Compound & Symmetry & Functional & Result \\
\hline
Bi$_2$BeB$_2$O$_7$ & P-42$_1$m & ML-HSE06 & electronic permittivity 4.36 \\
Zn3Be2S5 & Cm & ML-r2SCAN & electronic permittivity by r2SCAN 5.22 \\
FeC$_6$H$_8$O$_4$·2H$_2$O & P-1 & ML-HSE06 & electronic permittivity 2.51 \\
Zn$_3$In$_3$GaCo$_2$O$_{12}$ & P-1 & ML-HSE06 & electronic permittivity 4.28 \\
MgHoF5·2H2O & Imma & ML-r2SCAN & electronic permittivity 2.14 \\
Ga5CuSiSe4S5 & P-42m & ML-r2SCAN & electronic permittivity 6.81 \\
AsGaK$_3$S$_5$ & C2/m, monoclinic & ML-HSE06 & electronic permittivity 3.68 \\
Tl$_6$In$_3$Ga$_3$Te$_4$O$_8$ & P1 & ML-r2SCAN & electronic permittivity 7.53 \\